Surrogate-model predictions

compound	space group	system	functional	remark	result
diamond-cubic silicon	Fd-3m, #227	diffusion of Si-site Ga via Si vacancies, charge state +1	ML-HSE06	-	migration barrier 1.51 eV
2H-molybdenum disulfide	-	P-for-S substitution neighboring an Y-for-Mo substitution	ML-estimated HSE06	-	binding energy of the complex for E_F at the CBM (> 0 is attractive) -0.95 eV
monoclinic zirconia	-	Si-for-O substitution neighboring an O vacancy	ML-predicted HSE06	-	binding energy of the complex for Si_O^2- + V_O^2+ → (Si_O–V_O)^0 (> 0 is attractive) 2.19 eV
cubic BAs	F-43m	Mg on B's site next to interstitial Ni	estimated HSE06	shallow levels aren't counted	(1-/0) CTL above the VBM 0.31 eV
4H-silicon carbide	P6_3mc, #186	diffusion of Si-site S via Si vacancies, charge state -1	ML-predicted r²SCAN	-	migration barrier 4.46 eV
wurtzite aluminum nitride	-	Sn-for-Al substitution neighboring a Zn-for-Al substitution	estimated HSE06	shallow levels aren't counted	(0/1+) CTL below the CBM 5.19 eV
α-alumina	-	Be-for-Al substitution neighboring interstitial vanadium	ML-estimated HSE06	-	binding energy of the complex for Be_Al^1- + vanadium_i^1- → (Be_Al–vanadium_i)^2- (> 0 is attractive) 0.29 eV
zinc-blende gallium arsenide	-	Hf-for-Ga substitution neighboring a Ga vacancy	ML-predicted HSE06	shallow levels aren't counted	(1-/0) CTL above the VBM 0.21 eV
monoclinic gallium oxide	-	Se-for-O substitution neighboring a Zr-for-Ga substitution	ML-HSE06	-	binding energy of the complex for Se_O^2+ + Zr_Ga^1+ → (Se_O–Zr_Ga)^3+ (> 0 is attractive) -0.96 eV
monoclinic hafnium oxide	-	As-for-Hf substitution neighboring a W-for-Hf substitution	surrogate HSE06	shallow levels aren't counted	(3-/1-) CTL above the VBM 4.71 eV
wurtzite GaN	P63mc	Mg on Ga's site next to Y on Ga's site	surrogate HSE06	shallow levels aren't counted	(1-/0) CTL above the VBM 0.21 eV
CuAu-type InGaAs2	-	Si-for-Ga substitution neighboring interstitial O, alloy with ordered site occupancy	estimated HSE06	-	binding energy of the complex for Si_Ga^1+ + O_i^0 → (Si_Ga–O_i)^1+ (> 0 is attractive) 0.35 eV
quartz (silica)	P3_221, #154	Mg-for-Si substitution neighboring interstitial O	ML-estimated HSE06	-	binding energy of the complex for Mg_Si^0 + O_i^0 → (Mg_Si–O_i)^0 (> 0 is attractive) 2.5 eV
β-Si3N4	P63/m	C on N's site next to P on N's site	surrogate HSE06	-	binding energy of the complex for C_N^1+ + P_N^2+ → (C_N–P_N)^3+ (> 0 is attractive) 0.77 eV
cubic diamond (carbon)	-	O at a substitutional site neighboring vanadium at a substitutional site	surrogate HSE06	-	binding energy of the complex for E_F at the VBM (> 0 is attractive) 1.65 eV
cubic indium oxide	-	Hf-for-In substitution neighboring an O vacancy	surrogate HSE06	shallow levels aren't counted	(1+/3+) CTL above the VBM 2.38 eV
rutile SnO2	P42/mnm	Ta on Sn's site next to interstitial Cr	estimated HSE06	shallow levels aren't counted	(2+/3+) CTL above the VBM 1.98 eV
HfZrO4	Pc	C on O's site next to Sr on Zr's site, an ordered alloy	estimated HSE06	-	binding energy of the complex for C_O^2+ + Sr_Zr^2- → (C_O–Sr_Zr)^0 (> 0 is attractive) 1.34 eV
cubic Y2O3	Ia-3	In on Y's site next to a vacancy of Y	ML-estimated HSE06	-	binding energy of the complex for neutral defects (> 0 is attractive) 0.44 eV
anatase TiO2	I41/amd	Lu on Ti's site next to Y on Ti's site	ML-HSE06	-	binding energy of the complex for neutral defects (> 0 is attractive) 0.32 eV
cubic ceria	-	Hf-for-Ce substitution neighboring a Ni-for-Ce substitution	ML-predicted HSE06	-	binding energy of the complex for Hf_Ce^0 + Ni_Ce^3- → (Hf_Ce–Ni_Ce)^3- (> 0 is attractive) 0.31 eV
zinc-blende ZnSe	F-43m, #216	diffusion of Zn-site Ge via Zn vacancies, charge state -2	ML-predicted r²SCAN	-	migration barrier 1.6 eV
Si2N2O	Cmc21	Mo on Si's site next to interstitial H	estimated HSE06	-	binding energy of the complex for Mo_Si^0 + H_i^1+ → (Mo_Si–H_i)^1+ (> 0 is attractive) 0.63 eV
zinc-blende boron nitride	F-43m, #216	diffusion of N-site Se via N vacancies, charge state +2	ML-r²SCAN	-	migration barrier 6.32 eV